Formula, Space group, System, Theory, Remark, Result
CaY2TiN4, No. 63, -, ML-r²SCAN, -, estimated band gap Eg 1.46 eV
Hf2Ti3Fe8As3, No. 221, -, ML-r²SCAN, -, bulk modulus K 184 GPa
Ca2GaSbN4, Pmn21, -, "ML-r2SCAN, quasi-harmonic to first order", -, r²SCAN orientation-averaged coefficient of linear thermal expansion at 300 K 6.1 10⁻⁶/K
Ga/BP(110) Schottky junction, -, -, ML-r²SCAN, -, interface energy E_int 1.37 J m-2
NbO on diamond(111), -, -, ML-r²SCAN, -, interface energy E_int 1.94 J m-2
InAs0.125P0.875/GaAs0.1875Sb0.8125 on InP(001), -, -, ML-HSE06 with spin–orbit coupling, this method failed a lab check, valence band discontinuity ΔEv (positive if higher in the first layer) -1.03 eV
KTaB2O6 (010), No. 31, from the bulk band edges, ML-r²SCAN, -, ionisation energy 6.71 eV
1T-PtTe2(0001)/hexagonal CuAlO2(10-10) interface, -, -, ML-r2SCAN+rVV10 with HSE06 band edges, this method failed a lab check, barrier height ΦBn 1.72 eV
Au3InN4, Pm, "Tm on Au's site, in the growth that favours it most", ML-r2SCAN with HSE06 band edges, further charges may be stable, formation energy with the Fermi level at midgap 2.93 eV
ZrVSi, Pnma, -, ML-r²SCAN, -, free-carrier plasma frequency 2.67 eV
monolayer HfSe2 on Sn(101), -, -, ML-r2SCAN+rVV10, -, work of separation without relaxation 0.39 J m-2
interface of In0.3125Al0.375Ga0.3125As with InAs0.625P0.375 on CdS0.125Se0.875(110), -, -, ML-HSE06 with spin–orbit coupling, this method failed a lab check, valence band discontinuity ΔEv (positive if higher in the first layer) 0.09 eV